Machine-learning estimates, not calculations

Calculations on the P_O–V_O complex in charge state +1 in In2O3 (Ia-3) (bixbyite) with surrogate HSE06 yield a migration energy of 2.17 eV.